{"compound": "a-Al₀.₇Ga₀.₃O₁.₂₉N₀.₁₄/GaN gate stack", "method": "ML-r²SCAN with hybrid band edges", "remark": "a learned potential made the glass; this method failed a lab check", "conduction band offset (barrier for electrons) [eV]": 1.6}